Machine-learning estimates for real and hypothetical materials:

cubic Sr₃SnO (Pm3̄m), oxygen hopping between interstitial positions, path: the easiest by ML-r2SCAN+rVV10 on a learned potential's paths => migration barrier 0.52 eV
tetragonal Nb₅CuB₃ (P4/mbm), copper hopping between interstitial positions, path: the easiest by ML-r2SCAN on a learned potential's paths => migration barrier 0.35 eV
orthorhombic Fe₃B₂ (Immm), V(B) migration, path: the easiest by ML-r2SCAN on a learned potential's paths => migration barrier 0.98 eV
NaMgAs (F-43m), Mg migration by the vacancy mechanism, path: the easiest by ML-r2SCAN on a learned potential's paths => migration barrier 0.89 eV